Machine-learning estimates, not calculations

| formula | method | remark | result |
|---|---|---|---|
| Nb2B3 (010) (Cmcm) covered by TaSe3 (10-2) (P2_1/m) | ML-r²SCAN+rVV10 | - | work per unit area to separate the interface into two free surfaces 2.31 J/m² |
| Ca4Bi2O (001) (I4/mmm) covered by Ir (110) (Fm-3m) | ML-r²SCAN+rVV10 | this method failed a lab check: work of separation | work per unit area to separate the interface into two free surfaces 2.15 J/m² |
| CuS (0001) (P6_3/mmc) covered by AuSn4 (001) (Ccce) | ML-r²SCAN+rVV10 | - | work per unit area to separate the interface into two free surfaces 1.05 J/m² |
| SrTl (100) (Pm-3m) covered by Zr3AlN (001) (Cmcm) | ML-r²SCAN+rVV10 | - | work per unit area to separate the interface into two free surfaces 2.09 J/m² |
| P-31m Ta2N(10-10) on P42/n Nb3Si(100) | ML-r²SCAN+rVV10 | - | work per unit area to separate the interface into two free surfaces 5.13 J/m² |
| Cu2CdSnTe4 (103) (I-42m) covered by Zn (0001) (P6_3/mmc) | ML-r²SCAN+rVV10 | this method failed a lab check: work of separation | work per unit area to separate the interface into two free surfaces 0.59 J/m² |
| ScAlCO (01-12) (R-3m) covered by Nb (100) (Im-3m) | ML-r²SCAN+rVV10 | this method failed a lab check: work of separation | work per unit area to separate the interface into two free surfaces 2.72 J/m² |
| Ge (111) (Fd-3m) covered by AlAs (111)B (F-43m) | ML-r²SCAN+rVV10 | - | work per unit area to separate the interface into two free surfaces 1.62 J/m² |
| P63/mmc NbSe2(0001) on Fd-3m Ge(111) | ML-r²SCAN+rVV10 | this method failed a lab check: work of separation | work per unit area to separate the interface into two free surfaces 0.98 J/m² |
| NaCl (110) (Fm-3m) covered by Rh2P (111) (Fm-3m) | ML-r²SCAN+rVV10 | this method failed a lab check: work of separation | work per unit area to separate the interface into two free surfaces 0.56 J/m² |
| ErNiSb (110) (F-43m) covered by La (111) (Fm-3m) | ML-r²SCAN+rVV10 | this method failed a lab check: work of separation | work per unit area to separate the interface into two free surfaces 2.12 J/m² |
| CdGeAs2 (110) (I-42d) covered by CoPt (001) (P4/mmm) | ML-r²SCAN+rVV10 | this method failed a lab check: work of separation | work per unit area to separate the interface into two free surfaces 2.87 J/m² |
| NaHF2 (01-12) (R-3m) covered by Co2MnGe (110) (Fm-3m) | ML-r²SCAN+rVV10 | this method failed a lab check: work of separation | work per unit area to separate the interface into two free surfaces 0.49 J/m² |
| SrGd2O4 (001) (Pnma) covered by HfO2 (110) (Fm-3m) | ML-r²SCAN+rVV10 | - | work per unit area to separate the interface into two free surfaces 1.79 J/m² |
| Fm-3m K2Se(110) on P-3m1 Er2O2Se(01-11) | ML-r²SCAN+rVV10 | - | work per unit area to separate the interface into two free surfaces 0.45 J/m² |
| LiF (100) (Fm-3m) covered by La (100) (Fm-3m) | ML-r²SCAN+rVV10 | this method failed a lab check: work of separation | work per unit area to separate the interface into two free surfaces 0.3 J/m² |
| Pm-3m LaZn(100) on P31c Si3N4(10-10) | ML-r²SCAN+rVV10 | this method failed a lab check: work of separation | work per unit area to separate the interface into two free surfaces 2.93 J/m² |
| RbBr (110) (Fm-3m) covered by TiH2 (101) (I4/mmm) | ML-r²SCAN+rVV10 | this method failed a lab check: work of separation | work per unit area to separate the interface into two free surfaces 0.27 J/m² |
| MgI2 (0001) (P-3m1) covered by Cu (111) (Fm-3m) | ML-r²SCAN+rVV10 | this method failed a lab check: work of separation | work per unit area to separate the interface into two free surfaces 0.34 J/m² |
| MoO2 (−101) (tugarinovite type)/Hf (0001) interface | ML-r²SCAN+rVV10 | this method has passed no lab check, and failed one on pairs that react | reversible work per unit area to separate the interface into two free surfaces 4.05 J/m² |
| FeNi (001) (P4/mmm) covered by W (100) (Im-3m) | ML-r²SCAN+rVV10 | - | work per unit area to separate the interface into two free surfaces 5.15 J/m² |
| Ag(001) on SrF2(110) (fluorite structure) | ML-r²SCAN+rVV10 | this method failed a lab check: a work of adhesion's change between two substrates | reversible work per unit area to separate the interface into two free surfaces 0.46 J/m² |
| Pnma NiSi(011) on I4/mcm Fe2B(101) | ML-r²SCAN+rVV10 | - | work per unit area to separate the interface into two free surfaces 4.19 J/m² |
| Ca-terminated CaZrO3 (010) (orthorhombic perovskite type)/La (001) interface | ML-r²SCAN+rVV10 | this method failed a lab check: a work of adhesion's change between two substrates | reversible work per unit area to separate the interface into two free surfaces 1.1 J/m² |
| Ta3B2 (100) (P4/mbm) covered by YPt3 (110) (Pm-3m) | ML-r²SCAN+rVV10 | - | work per unit area to separate the interface into two free surfaces 4.87 J/m² |
| Li2SiO3 (100) (lithium metasilicate type)/Ir (111) interface | ML-r²SCAN+rVV10 | this method failed a lab check: a work of adhesion's change between two substrates | reversible work per unit area to separate the interface into two free surfaces 0.62 J/m² |
| ZnS (10-10) (P6_3mc) [4H polytype] covered by Na (110) (Im-3m) | ML-r²SCAN+rVV10 | this method failed a lab check: work of separation | work per unit area to separate the interface into two free surfaces 0.81 J/m² |
| Si3N4 (0001) (P6_3/m) covered by Ti2O (0001) (P-3m1) | ML-r²SCAN+rVV10 | this method failed a lab check: work of separation | work per unit area to separate the interface into two free surfaces 4.76 J/m² |
| YPt3 (100) (Pm-3m) covered by YAg (100) (Pm-3m) | ML-r²SCAN+rVV10 | - | work per unit area to separate the interface into two free surfaces 4.73 J/m² |
| Fddd TiSi2(010) on I41/amd LuPO4(110) | ML-r²SCAN+rVV10 | this method failed a lab check: work of separation | work per unit area to separate the interface into two free surfaces 0.87 J/m² |
| ReB2 (10−10) (rhenium diboride type)/CuZn (110) interface | ML-r²SCAN+rVV10 | this method has passed no lab check, and failed one on pairs that react | reversible work per unit area to separate the interface into two free surfaces 3.82 J/m² |
| TiAl (110) (P4/mmm) covered by ZrMo2 (110) (Fd-3m) | ML-r²SCAN+rVV10 | - | work per unit area to separate the interface into two free surfaces 3.65 J/m² |